Estimated by a model fitted to DFT

{"compound": "InGaP2(100) (P-4m2) [zincblende (110)] on a GaN(110) (F-43m) substrate", "method": "ML-estimated r²SCAN+rVV10", "work of separation [J/m²]": 1.54}
{"compound": "Zr(10-11) (P6_3/mmc) on a Ni3P(100) (I-4) substrate", "method": "ML-estimated r²SCAN+rVV10", "work of separation [J/m²]": 4.57}